Estimates for ideal, clean interfaces

* P63/mmc Ti3SiC2(0001) on Fm-3m Ir(111): ML-r²SCAN+rVV10 work of separation W_sep 6.12 J/m^2
* B20 PdGa(110)/monoclinic Nb2Se(100) interface: ML-r²SCAN+rVV10 work of separation W_sep 2.12 J/m^2
* B2 ErMg(110)/antifluorite Mg2Si(110) interface: ML-r²SCAN+rVV10 (remark: this method failed a lab check: work of separation) work of separation W_sep 1.89 J/m^2
* Im-3m Ta(100) on P4/mmm FePd(101): ML-r²SCAN+rVV10 work of separation W_sep 3.97 J/m^2
* bcc Cs(100)/trigonal Zr5Te6(10-11) interface: ML-r²SCAN+rVV10 work of separation W_sep 0.75 J/m^2
* bcc Cr(100)/trigonal BaZnO2(10-10) interface: ML-r²SCAN+rVV10 (remark: this method failed a lab check: work of separation) work of separation W_sep 2.28 J/m^2
* P-6m2 MoP(0001) on Pm-3m LaB6(111): ML-r²SCAN+rVV10 work of separation W_sep 3.6 J/m^2
* tetragonal Co2B(110)/monoclinic SrSiO3(10-1) interface: ML-r²SCAN+rVV10 (remark: this method failed a lab check: work of separation) work of separation W_sep 0.96 J/m^2
* tetragonal SnO2(100)/cubic Li2Te(111) interface: ML-r²SCAN+rVV10 work of separation W_sep 0.74 J/m^2
* hexagonal Zr(0001)/orthorhombic HfSi2(021) interface: ML-r²SCAN+rVV10 work of separation W_sep 3.82 J/m^2
* bcc Nb(111)/cubic ZrIr3(110) interface: ML-r²SCAN+rVV10 work of separation W_sep 6.4 J/m^2
* fcc Cu(111)/trigonal Co2AlSi2(01-11) interface: ML-r²SCAN+rVV10 work of separation W_sep 2.89 J/m^2
* Fm-3m KF(100) on I41/a CaWO4(001): ML-r²SCAN+rVV10 work of separation W_sep 0.6 J/m^2
* cubic BaMoO3(100)/cubic Cu3NbS4(110) interface: ML-r²SCAN+rVV10 (remark: this method failed a lab check: work of separation) work of separation W_sep 0.83 J/m^2
* Fd-3m PrPt2(110) on Pnma NdRhO3(100): ML-r²SCAN+rVV10 (remark: this method failed a lab check: work of separation) work of separation W_sep 3.54 J/m^2
* monoclinic TiO(001)/hexagonal WC(11-20) interface: ML-r²SCAN+rVV10 work of separation W_sep 3.22 J/m^2
* Pm-3m FeNi3(110) on Pna21 MgSiN2(010): ML-r²SCAN+rVV10 (remark: this method failed a lab check: work of separation) work of separation W_sep 2.17 J/m^2
* tetragonal TiAl3(001)/fcc Pt(111) interface: ML-r²SCAN+rVV10 work of separation W_sep 5.13 J/m^2
* cubic TiRu(111)/cubic Pd3Sn(111) interface: ML-r²SCAN+rVV10 work of separation W_sep 3.56 J/m^2
* hexagonal AlB2(0001)/cubic LaRu2(111) interface: ML-r²SCAN+rVV10 work of separation W_sep 3.56 J/m^2
* I41/amd Sn(110) on I4/mcm TiSb2(101): ML-r²SCAN+rVV10 work of separation W_sep 1.28 J/m^2
* P63/mmc Ti(0001) on Pnma Ir2Si(010): ML-r²SCAN+rVV10 work of separation W_sep 5.78 J/m^2
* cubic Laves phase PrPt2(110)/orthorhombic Ca3AsN(100) interface: ML-r²SCAN+rVV10 (remark: this method failed a lab check: work of separation) work of separation W_sep 1.92 J/m^2
* bcc Na(110)/rhombohedral AlF3(01-12) interface: ML-r²SCAN+rVV10 (remark: this method failed a lab check: work of separation) work of separation W_sep 0.78 J/m^2
* cubic Yb(111)/rock-salt PaN(111) interface: ML-r²SCAN+rVV10 work of separation W_sep 1.8 J/m^2
* D03 Fe3Al(100)/monoclinic MoO2(010) interface: ML-r²SCAN+rVV10 work of separation W_sep 2.98 J/m^2
* 1T-PtTe2(0001)/tetragonal PbClF(001) interface: ML-r²SCAN+rVV10 (remark: this method failed a lab check: work of separation) work of separation W_sep 0.23 J/m^2
* hexagonal LaCu2(10-11)/tetragonal Sr2Nb5O9(001) interface: ML-r²SCAN+rVV10 work of separation W_sep 1.64 J/m^2
* hexagonal Nb2AlC(0001)/wurtzite-stannite Cu2MgSiSe4(110) interface: ML-r²SCAN+rVV10 (remark: this method failed a lab check: work of separation) work of separation W_sep 2.44 J/m^2
* Pm-3m SrHg(110) on I-42d AgGaS2(103): ML-r²SCAN+rVV10 (remark: this method failed a lab check: work of separation) work of separation W_sep 1.68 J/m^2
* tetragonal CoPt(001)/cubic TmMg(110) interface: ML-r²SCAN+rVV10 work of separation W_sep 4.32 J/m^2
* hexagonal Hf(10-10)/cubic RhSi(100) interface: ML-r²SCAN+rVV10 work of separation W_sep 3.97 J/m^2